Estimated by a model fitted to DFT

The Sr–vacancy pair moving on the Sc sublattice in Sc2O3 (scandia) in #206 (bixbyite, 4- charge state) was studied in ML-estimated DFT (r2SCAN), where its migration barrier equals 2.69 eV.

Interstitial W (W_i) diffusion in TiO2 (titanium dioxide) in #136 (rutile, 3+ charge state) was studied in estimated hybrid DFT (HSE06), where its migration barrier equals 1.95 eV.

The Lu–vacancy pair moving on the Si sublattice in SiC (silicon carbide) in #216 (3C, 1- charge state) was studied in ML-DFT (r2SCAN), where its migration barrier equals 4.34 eV.

Pd migration by the interstitial mechanism in SnO2 in P42/mnm (rutile, charge +4) was studied in estimated DFT (r2SCAN), where its migration barrier equals 1.47 eV.

Within estimated DFT (r2SCAN), interstitial Ta (Ta_i) diffusion in Al2O3 (aluminum oxide) in #167 (corundum, 1+ charge state) is found to have a migration barrier of 2.8 eV.

Within surrogate hybrid DFT (HSE06), interstitial Cr (Cr_i) diffusion in SiO2 (silica) in #154 (α-quartz, 1+ charge state) is found to have a migration barrier of 0.33 eV.

Interstitial Co (Co_i) diffusion in ZrO2 (zirconium dioxide) in #14 (monoclinic, neutral charge state) was studied in estimated DFT (r2SCAN), where its migration barrier equals 2.02 eV.

Within estimated hybrid DFT (HSE06), the Sr–vacancy pair moving on the Ca sublattice in CaF2 (calcium fluoride) in #225 (fluorite-type, 2- charge state) is found to have a migration barrier of 2.59 eV.

The Sb–vacancy pair moving on the In sublattice in In2O3 (indium(III) oxide) in #206 (bixbyite, 1- charge state) was studied in ML-predicted DFT (r2SCAN), where its migration barrier equals 2.93 eV.

Within ML-hybrid DFT (HSE06), interstitial Fe (Fe_i) diffusion in HfO2 (hafnia) in #29 (polar orthorhombic, 3+ charge state) is found to have a migration barrier of 2.97 eV.

Within estimated hybrid DFT (HSE06), interstitial Cr (Cr_i) diffusion in Si3N4 (silicon nitride) in #176 (β-phase, 3+ charge state) is found to have a migration barrier of 0.52 eV.

Within surrogate DFT (r2SCAN), interstitial Ta (Ta_i) diffusion in YF3 (yttrium fluoride) in #62 (orthorhombic, 5+ charge state) is found to have a migration barrier of 2.64 eV.

Interstitial Ti (Ti_i) diffusion in BAs (boron arsenide) in #216 (zinc-blende, 2+ charge state) was studied in estimated DFT (r2SCAN), where its migration barrier equals 2.51 eV.

Within surrogate DFT (r2SCAN), Cu migration by the vacancy mechanism in CoSi2 in Fm-3m (fluorite-type, on Si's site, paired with a vacancy of Si) is found to have a migration barrier of 1.66 eV.

Interstitial Cd (Cd_i) diffusion in InP (indium phosphide) (neutral charge state) was studied in ML-hybrid DFT (HSE06), where its migration barrier equals 0.87 eV.

Interstitial F (F_i) diffusion in WS2 (tungsten disulfide) in #194 (bulk 2H, 1+ charge state) was studied in ML-DFT (r2SCAN), where its migration barrier equals 1.36 eV.